Machine-learning estimates, not calculations

Task: estimate the estimated hybrid DFT (HSE06) result for Li at the Al position next to Ga at the Al position in α-aluminum oxide.
Answer: E$_{bind}$ (Ga$_{\mathrm{Al}}$[0] + Li$_{\mathrm{Al}}$[2-] → (Ga$_{\mathrm{Al}}$–Li$_{\mathrm{Al}}$)[2-], isolated defects minus complex) 0.05 eV